InGa2P3 (Cc) | ML-r2SCAN+rVV10 | isotopically pure average lattice thermal conductivity at room temperature (r2SCAN, BTE) 42 W/m-K
Ba₂NbO₅ (Pnma, no. 62), (101) surface plane, from the bulk band edges | ML-HSE06 | ionization potential (IP) 6.0 eV
Si₃₀H₁₄AgF₈O₄ (P-1, no. 2) | ML-r2SCAN+rVV10 | hole effective mass mh* 1.6 m₀
RhHf₄N₃ (P-1, no. 2) | ML-GGA-PBEsol | modulus of elasticity in shear 116 GPa
TlVMoO6 (P-1), Mo and Tl on each other's sites, charge: 0 | ML-r²SCAN | energy required to interchange two atoms on nearby lattice sites 3.9 eV
hexagonal YB₂(10-11)/cubic Mg₂Ge(111) | ML-r2SCAN+rVV10 with HSE06 band edges (remark: this method failed a lab check) | Schottky barrier height for electrons 0.0 eV
Sc₃PuN (Fmm2, no. 42), neutral N vacancy, N-rich | ML-r²SCAN | ΔEf 4.3 eV
YCoAu₃ (I4mm, no. 107) | ML-r²SCAN | predicted band-gap energy 0.0 eV
YTaNb2C4 (P2/m) | ML-r²SCAN | predicted band-gap energy 0.0 eV
Mg2Sn(CBr2)Br2 (C2) | ML-r²SCAN | high-frequency dielectric constant 4.5
Ge₂OF₄ (Cc, no. 9) | ML-r2SCAN+rVV10 | heat of formation -2.2 eV atom⁻¹
K₂Sc₁₂H₁₂ (I4₁/acd, no. 142) | ML-HSE06 | predicted band-gap energy 0.0 eV
Fe solute in Ag at 600 K | ML-r²SCAN | grain-boundary segregation free energy ΔG_seg -0.1 eV
SrCo₂(P₂O₇)₂ (P-1, no. 2), (010) surface plane, from the bulk band edges | ML-HSE06 | ionization potential (IP) 8.8 eV
IrPt₆CuSi₄ (P-43m, no. 215), (100) surface plane | ML-r²SCAN | surface energy γ 1.7 J m⁻²
Hf₂Ta₃W₃Br₁₀Cl₁₀ (C2/m, no. 12) | ML-r2SCAN+rVV10 | effective mass of electrons 8 m₀
Be₃TeSe₂ (P3m1, no. 156), (0001) surface plane, from the bulk band edges | ML-r2SCAN+rVV10 | ionization potential (IP) 5.5 eV
cubic Fe(110)/β-PbF₂(111), fit 3 | ML-r2SCAN+rVV10 with HSE06 band edges (remark: this method failed a lab check) | Schottky barrier height for electrons 2.0 eV
InGaSnSe₄ (P-1, no. 2), (121) surface plane | ML-r²SCAN | ionization potential (IP) 5.5 eV
amorphous In21Mg10Se69 | ML-r2SCAN+rVV10 (remark: a learned potential made the glass) | elastic modulus 29 GPa
(Li₂O)₀.₅₄₇(ZnO)₀.₂₉₁(Ga₂O₃)₀.₁₁₁(In₂O₃)₀.₀₅₁ glass | ML-r²SCAN (remark: a learned potential made the glass) | static relative permittivity 10
Cs5Cd7RePd14O34 (Fd-3m) | ML-r²SCAN | bulk modulus B0 125 GPa
Ru₂Ir (Cmcm, no. 63), (001) surface plane | ML-RPBE | *CO adsorption energy ΔE from RPBE -1.8 eV
Hf2AsTe2 (R-3m) | ML-r²SCAN | plasma frequency 3.6 eV
InAg3SeS2 (P63mc) | ML-r²SCAN | average linear thermal expansivity at room temperature 8 ppm/K
SrV₂O₆ (C2/c, no. 15), Sr self-interstitial | ML-HSE06 (remark: further charges may be stable) | trap level Et − Ev (1+/0) 3.9 eV
ScZrRhCu (F-43m, no. 216) | ML-r²SCAN | modulus of elasticity in shear 40 GPa
In0.375Al0.1875Ga0.4375Sb/In0.75Al0.25As0.5625P0.4375 on In0.625Al0.375As(001) | ML-HSE06 + SOC (remark: this method failed a lab check) | valence band step from In₀.₇₅Al₀.₂₅As₀.₅₆₂₅P₀.₄₃₇₅ to In₀.₃₇₅Al₀.₁₈₇₅Ga₀.₄₃₇₅Sb 1.2 eV
La₀.₈Al₀.₂O₁.₅/GaN stack | ML-r2SCAN with hybrid band edges (remark: a learned potential made the glass; this method failed a lab check) | conduction band step from GaN to La₀.₈Al₀.₂O₁.₅ 1.9 eV
HfZn4SbN5 (C2/c) | ML-r²SCAN (remark: without LO-TO splitting) | maximum zone-center phonon frequency (no LO-TO splitting) 753 cm⁻¹
GaN/InN heterostructure (substrate: Al₀.₅₆₂₅Ga₀.₄₃₇₅N(0001)) | ML-HSE06 + SOC (remark: this method failed a lab check) | valence band step from InN to GaN -0.9 eV
SnBi₂Te₄ bilayer | ML-r2SCAN+rVV10 (remark: this method failed a lab check) | separation work 0.31 J m⁻²